Machine-learning estimates, not calculations

When a complex of an iodine atom occupying a nitrogen lattice site and a calcium atom occupying an aluminum lattice site in AlN is calculated with surrogate HSE06, the pairing energy for Ca$_{\mathrm{Al}}^{-}$ + I$_{\mathrm{N}}^{0}$ → (Ca$_{\mathrm{Al}}$-I$_{\mathrm{N}}$)$^{-}$ (energy cost of separating the pair) is 0.51 eV.

When vacancy-assisted diffusion of substitutional arsenic on oxygen sites in corundum Al$_2$O$_3$ (space group R-3c) (singly positive) is calculated with estimated HSE06, the migration barrier is 3.07 eV.

When Cu on Si's site next to S on O's site in alpha-quartz SiO2 (space group P3221) is calculated with ML-estimated HSE06 (remark: shallow levels aren't counted), the (2+/3+) level relative to the valence band maximum is 0.56 eV.

We ran estimated HSE06 on a complex of a vacant oxygen site and a vacant oxygen site in baddeleyite (ZrO$_2$) (remark: shallow levels aren't counted) and found that its (0/+) level relative to the valence band maximum is 4.12 eV.